Machine-learning estimates, not calculations

Hf on interstitial sites [0] in germanium was studied in ML-estimated r2SCAN, where its kinetic barrier to long-range diffusion equals 1.84 eV.
Within ML-predicted r2SCAN, Ta on the Si site paired with a Si vacancy in charge state +1 in SiC (P63mc) (4H) is found to have a rate-limiting migration barrier of 5.55 eV.
Within estimated HSE06, diffusing Co interstitials in the +1 charge state in BN (zinc-blende) is found to have a kinetic barrier to long-range diffusion of 1.35 eV.
The Ga interstitial with charge +3 in CaF2 (fluorite-type) was studied in surrogate r2SCAN, where its energy barrier for diffusion (excluding formation) equals 1.86 eV.
Within estimated r2SCAN, diffusing As interstitials [+1] in MgO (Fm-3m) (rock-salt) is found to have a kinetic barrier to long-range diffusion of 0.76 eV.
Ruthenium migration by the interstitial mechanism in YOF (R-3m) (rhombohedral, charge +1) was studied in ML-estimated r2SCAN, where its migration barrier equals 2.04 eV.
Within ML-estimated r2SCAN, Pd migration by the interstitial mechanism in Y2O3 (Ia-3) (bixbyite, charge +4) is found to have a rate-limiting migration barrier of 1.91 eV.
Interstitial Au diffusion in BeO (P63mc) (wurtzite, charge -1) was studied in ML-estimated HSE06, where its kinetic barrier to long-range diffusion equals 0.88 eV.